Estimates from a network trained on simulations for known or invented materials (not first-principles results)

B [P6_3/mmc]
functional: ML-r²SCAN
compression modulus: 226 GPa

K6Ce3GeS14 [P4_2/mmc]
functional: ML-r2SCANh
remark: without LO-TO splitting
maximum zone-center phonon frequency (no LO-TO splitting): 495 cm^-1

YAl3S6 [P21/m]
functional: ML-r²SCAN
hole eff. mass: 1.07 m_e

CdS (000-1) with a CuAl2 overlayer
functional: ML-r²SCAN
interfacial energy: 0.05 J m⁻²

CaCuPdF6 [C2]
functional: ML-r²SCAN
compression modulus: 70 GPa

Ra3SbBO3 [P63/mmc]
functional: ML-r2SCAN+rVV10
direction-averaged phonon thermal conductivity of the isotopically pure crystal at 300 K from the Boltzmann transport equation with r2SCAN: 1.86 W m⁻¹ K⁻¹

Co2GeO6 [P42/mnm], neutral O vacancy, O-rich
functional: ML-r²SCAN
defect formation enthalpy ΔH_f: 1.85 eV

Hf3Tc2Ni [P-3m1]
functional: ML-r²SCAN
compression modulus: 185 GPa

GdZn3Fe2Sb11Pt2 [P2_1/m]
functional: ML-r²SCAN
plasma frequency ω_p: 2.16 eV

crystalline Ir/a-HfSiO4
functional: ML-r²SCAN
remark: a learned potential made the glass
work per unit area to separate the interface without relaxation: 0.74 J m⁻²

CoAl(110) on La2SiO5(100) (X1 oxyorthosilicate structure)
functional: ML-r2SCAN+rVV10 with HSE06 band edges
Schottky barrier to the conduction band: 2.69 eV

KAlGe3O8 [Cm], (20-1) surface
functional: ML-r²SCAN
surface energy γ: 0.97 J m⁻²

PH34C4Br2N13O7 [P2_1]
functional: ML-r2SCAN+rVV10
estimated energy band gap: 5.15 eV

Si–Sb–Se glass (19 at.% Si, 50 at.% Sb and 31 at.% Se)
functional: ML-r2SCAN+rVV10
remark: a learned potential made the glass
Young's modulus: 26.5 GPa

In (001)/single-layer MoS2
functional: ML-r2SCAN+rVV10 with HSE06 band edges
remark: this method failed a lab check
Schottky barrier to the conduction band: 0.34 eV

Pb(001) on Ta2O5(100) (B-type pentoxide structure)
functional: ML-r2SCAN+rVV10
remark: this method failed a lab check
work of separation W_sep: 0.39 J m⁻²